1. SrNi4P3 (space group P4/mmm): ML-DFT-r2SCAN (remark: without LO-TO splitting) highest zone-center phonon 364 cm-1
2. AlGaLi2O4 (space group #166): ML-DFT-r2SCAN (remark: without LO-TO splitting) highest zone-center phonon 710 cm-1
3. Ga2SiO4F2 (space group #62): ML-DFT-r2SCAN (remark: without LO-TO splitting) highest zone-center phonon 992 cm-1
4. AlNa3P2 (space group #15): ML-r2SCAN+rVV10 (remark: without LO-TO splitting) highest zone-center phonon 458 cm-1
5. Au2Sr3Cs2Cl3 (space group #146): ML-r2SCAN+rVV10 (remark: without LO-TO splitting) highest zone-center phonon 177 cm-1
6. CdCaO (space group #129): ML-DFT-r2SCAN (remark: without LO-TO splitting) highest zone-center phonon 454 cm-1
7. LiFeTi2O6 (space group P1): ML-r2SCAN+U (remark: without LO-TO splitting) highest zone-center phonon 751 cm-1
8. Na3CaFe2V3O12 (space group #2): ML-r2SCAN+U (remark: without LO-TO splitting) highest zone-center phonon 900 cm-1
9. Ge2P2S6 (space group #148): ML-r2SCAN+rVV10 (remark: without LO-TO splitting) highest zone-center phonon 581 cm-1
10. In2AuKSeS3 (space group #156): ML-r2SCAN+rVV10 (remark: without LO-TO splitting) highest zone-center phonon 337 cm-1
11. CaRa2Se3 (space group #164): ML-r2SCAN+rVV10 (remark: without LO-TO splitting) highest zone-center phonon 199 cm-1
12. ZnWO4 (space group P2/c): ML-r2SCANh (remark: without LO-TO splitting) highest zone-center phonon 913 cm-1